Output of a DFT surrogate (not simulated directly):

LaPt4In6 (space group I-42m) was studied in ML-r2SCAN, where its interband ε2 (3 eV) equals 17.7.

Within ML-r2SCAN, GaBiRh2La (space group No. 129) is found to have an elastic constant (C13) of 101 GPa.

V13Ti2ZrC3N7 (space group No. 123) was studied in ML-r2SCAN, where its net magnetic moment equals 0.001 μB per atom.

Within ML-r2SCAN, Sr2AuZr2 (space group P4/mbm) is found to have a least unscreened plasma energy over polarisations of 1.59 eV.

Zr2ON2 (space group No. 1) was studied in ML-r2SCAN with spin–orbit coupling, where its valence spin splitting equals 4.57 meV.

Within ML-r2SCAN with spin–orbit coupling, MgCu2SiS4 (space group No. 121) is found to have a valence spin splitting coefficient α of 0.0698 eV Å.

WHfMn2O8 (space group No. 65) (at 300 K) was studied in ML-r2SCAN+U, where its median lifetime (heat carriers) equals 8.1 ps.

LaTlLi2Br6 (space group No. 146) was studied in ML-r2SCAN+rVV10 shifted to the HSE06 gap, where its refractive index at long wavelengths equals 1.87.

Within ML-r2SCAN, MgHgBe2S4 (space group I-42m) is found to have a hole Frohlich coupling of 1.47.

Ga4InCa5 (space group No. 123) was studied in ML-r2SCAN, where its interband ε2 (0.5 eV) equals 19.6.

ZrSnCrO6 (space group No. 102) was studied in ML-PBEsol+U, where its largest longitudinal g equals 12 mV m/N.

Within ML-r2SCAN with spin–orbit coupling, Cd2K2Si2O7 (space group No. 162) is found to have a conduction spin splitting coefficient α of 0.0000 eV Å.

Within ML-r2SCAN+rVV10 shifted to the HSE06 gap, Sn15H10O2 (space group No. 2) is found to have an efficiency of an ideal solar cell 0.5 μm thick by direct absorption of 21.7 %.

Within ML-r2SCAN, Ag5Sc7Sr (space group No. 69) is found to have a resistivity times mean free path along worst axis of 46.5 ×10⁻¹⁶ Ω m².

BeAg2GeTe4 (space group No. 82) was studied in ML-r2SCAN+rVV10 and r2SCAN, where its largest thickness coupling k2 equals 0.10 %.

Within ML-r2SCAN shifted to the HSE06 gap, YSrNaH6 (space group No. 143) is found to have an onset of direct absorption at 1 per μm of 4.72 eV.